Estimated by a model fitted to DFT

estimated HSE06 run on O1 Zn1 (space group P63mc), indium hopping between interstitial positions, wurtzite, q = +1 finished: migration barrier = 0.92 eV
estimated HSE06 run on w-AlN, nitrogen–beryllium defect pair (N_i–Be_Al) (remark: shallow levels aren't counted) finished: transition level above valence band (+2/+1) = 1 eV
surrogate HSE06 run on c-In2O3, chlorine–nitrogen defect pair (Cl_i–N_O) finished: binding energy (positive if they attract) (N_O(-1) + Cl_i(+1) → N_O–Cl_i(0)) = 0.95 eV
ML-estimated HSE06 run on zinc blende ZnS, nickel–vacancy defect pair (Ni_i–V_S) (remark: shallow levels aren't counted) finished: transition level below conduction band (+2/+1) = 1.95 eV
ML-HSE06 run on monoclinic HfO2, tungsten–tantalum defect pair (WHf–TaHf) finished: binding energy (positive if they attract) (Ta_Hf(+1) + W_Hf(+2) → Ta_Hf–W_Hf(+3)) = -0.27 eV
estimated HSE06 run on α-Al2O3, sodium–sodium defect pair (Na_i–Na_i) (remark: shallow levels aren't counted) finished: transition level below conduction band (+2/0) = 1.27 eV
estimated HSE06 run on ZB InP, vacancy–calcium defect pair (VIn–CaIn) finished: binding energy (positive if they attract) (Ca_In(-1) + v_In(0) → Ca_In–v_In(-1)) = 0.52 eV
surrogate HSE06 run on alpha-quartz SiO2, sodium–sodium defect pair (Na_i–Na_Si) finished: binding energy (positive if they attract) (between neutral defects) = 7.75 eV
ML-predicted HSE06 run on 3C-SiC (space group F-43m), Al on Si's site next to Ge on Si's site finished: binding energy (positive if they attract) (Al_Si(-1) + Ge_Si(0) → Al_Si–Ge_Si(-1)) = -0.07 eV
surrogate r2SCAN run on Al1 La1 O3 (space group R-3c), palladium hopping between interstitial positions, rhombohedral, q = 0 finished: migration barrier = 1.1 eV
ML-estimated HSE06 run on c-Si, oxygen–indium defect pair (OSi–InSi) finished: binding energy (positive if they attract) (between neutral defects) = 2.24 eV
surrogate r2SCAN run on Ge (space group Fd-3m), Hf migration by the interstitial mechanism, diamond-cubic, charge +2 finished: migration barrier = 1.53 eV
ML-estimated HSE06 run on rutile GeO2 (space group P42/mnm), potassium–beryllium defect pair (K_i–Be_i) finished: binding energy (positive if they attract) (Be_i(+2) + K_i(+1) + 2 e⁻ → Be_i–K_i(+1)) = 0.03 eV
ML-estimated HSE06 run on ceria (CeO2) (space group Fm-3m), Al on Ce's site next to interstitial Li finished: binding energy (positive if they attract) (Al_Ce(0) + Li_i(+1) → Al_Ce–Li_i(+1)) = 0.83 eV
ML-estimated HSE06 run on cubic CaF2, fluorine–phosphorus defect pair (F_i–P_F) finished: binding energy (positive if they attract) (P_F(-1) + F_i(-1) → P_F–F_i(-2)) = 0.22 eV
surrogate HSE06 run on beta-Ga2O3 (space group C2/m), F on O's site next to interstitial Co finished: binding energy (positive if they attract) (between neutral defects) = -0.27 eV
ML-r2SCAN run on Te1 Zn1 (space group F-43m), palladium hopping between interstitial positions, zinc-blende, q = +2 finished: migration barrier = 0.67 eV
ML-predicted r2SCAN run on O2 Zr1 (space group P42/nmc), silver hopping between interstitial positions, tetragonal, q = +1 finished: migration barrier = 1.55 eV
ML-estimated r2SCAN run on Mg1 O1 (space group Fm-3m), antimony hopping between interstitial positions, rock-salt, q = +3 finished: migration barrier = 2.18 eV
estimated HSE06 run on cassiterite (SnO2), vacancy–iodine defect pair (VO–IO) finished: binding energy (positive if they attract) (Fermi level at mid-gap) = 0.06 eV
surrogate r2SCAN run on Cd1 Te1 (space group F-43m), sulfur hopping between interstitial positions, zinc-blende, q = -2 finished: migration barrier = 1.04 eV
ML-predicted HSE06 run on Hf1 O4 Si1 (space group I41/amd), titanium–germanium defect pair (TiHf–GeSi) finished: binding energy (positive if they attract) (Ge_Si(-2) + Ti_Hf(-1) → Ge_Si–Ti_Hf(-3)) = -0.23 eV
estimated r2SCAN run on Se2 W1 (space group P63/mmc), tin hopping between interstitial positions, bulk 2H, q = +1 finished: migration barrier = 1.39 eV
estimated HSE06 run on ordered Hf0.5Zr0.5O2 (space group Pc), tungsten–strontium defect pair (WHf–SrHf), ordered mixed crystal (remark: shallow levels aren't counted) finished: transition level above valence band (-1/-2) = 3.86 eV
ML-r2SCAN run on ordered In0.5Ga0.5As (space group P-4m2), aluminum hopping between interstitial positions, ordered zinc-blende, q = +1 finished: migration barrier = 0.95 eV
ML-estimated HSE06 run on 2H-WS2 (space group P63/mmc), vacancy–indium defect pair (VS–InW) finished: binding energy (positive if they attract) (Fermi level at the valence band's top) = 0.58 eV
ML-predicted HSE06 run on Ga1 In1 O4 Zn1 (space group P2/m), tungsten–magnesium defect pair (WGa–MgIn), ordered mixed crystal (remark: shallow levels aren't counted) finished: transition level above valence band (+1/0) = 2.87 eV
estimated r2SCAN run on Ga1 N1 (space group P63mc), manganese hopping between interstitial positions, wurtzite, q = +3 finished: migration barrier = 1.31 eV
estimated r2SCAN run on F3 Y1 (space group Pnma), zirconium hopping between interstitial positions, orthorhombic, q = +2 finished: migration barrier = 1.71 eV
surrogate r2SCAN run on Ga1 P1 (space group F-43m), manganese hopping between interstitial positions, zinc-blende, q = 0 finished: migration barrier = 0.53 eV
ML-estimated r2SCAN run on Si2 Ti1 (space group Fddd), oxygen hopping between interstitial positions, C54 finished: migration barrier = 1.02 eV
surrogate HSE06 run on β-Si3N4, tin–manganese defect pair (SnSi–MnSi) finished: binding energy (positive if they attract) (between neutral defects) = 0.09 eV